Properties predicted by machine learning for real and hypothetical materials (not calculations).

When Ta2PtS5 [Cmcm, no. 63] is calculated with ML-r2SCAN+rVV10, the ρλ is 304 ×10⁻¹⁶ Ω m².